Values estimated by a neural network for possibly hypothetical materials (not first-principles results).

Crystal & Symmetry & Theory & Remark & Maximum zone-center phonon frequency (no LO-TO splitting) [cm⁻¹] \\
\hline
C16H6S6 & C2/c & ML-r2SCAN+rVV10 & without LO-TO splitting & 2882 \\
monoclinic CuSiTeO6 & No. 15 & ML-DFT (r2SCAN) & without LO-TO splitting & 802 \\
monoclinic Rb2Te2Se5 & No. 15 & ML-r2SCANh & without LO-TO splitting & 225 \\
trigonal Ni3P6O6N8 & No. 147 & ML-DFT (r2SCAN) & without LO-TO splitting & 1287 \\
triclinic LuAlMoO6 & No. 2 & ML-DFT (r2SCAN) & without LO-TO splitting & 880 \\
ScKO2 & R-3m & ML-DFT (r2SCAN) & without LO-TO splitting & 548 \\
orthorhombic NbSnB & No. 63 & ML-DFT (r2SCAN) & without LO-TO splitting & 724 \\
NaGaSbTe3 & P-1 & ML-r2SCAN+rVV10 & without LO-TO splitting & 232 \\